{"formula": "ordered Na0.5Li0.5CaMnV2P3O12", "sg": "P1, triclinic", "xc": "ML-r2SCAN+U", "predicted least direct gap slope with log volume [eV]": -0.11}
{"formula": "Ti4Sn11MoO32", "sg": "Fmmm, orthorhombic", "xc": "ML-r2SCAN meta-GGA", "hole density of states mass [m_e]": 5.4}
{"formula": "Cr2Ni9Rh", "sg": "P4/mmm, tetragonal", "xc": "ML-r2SCAN meta-GGA", "mean interband ε2 from 800 to 2500 nm": 60.1}
{"formula": "Zn7Si2", "sg": "P-62m, hexagonal", "xc": "ML-r2SCAN meta-GGA", "unscreened plasma energy of free electrons [eV]": 7.60}
{"formula": "Na3ZrO4(OH)2", "sg": "Fdd2, orthorhombic", "xc": "ML-r2SCAN shifted to the HSE06 gap", "refractive index at long wavelengths": 1.63}
{"formula": "CsNbTe3", "sg": "P6_3mc, hexagonal", "xc": "ML-r2SCAN+rVV10", "states at Fermi level with spin-orbit coupling [per eV per atom]": 0.229}
{"formula": "Sc5RuPd4", "sg": "P4/mmm, tetragonal", "xc": "ML-r2SCAN meta-GGA", "remark": "probably metallic, and in good metals electrons carry most of the heat", "minimum lattice thermal conductivity [W/(m K)]": 0.84}
{"formula": "MgAu2", "sg": "Imma, orthorhombic", "xc": "ML-r2SCAN meta-GGA", "permittivity at 633 nm (ε2)": 10.5}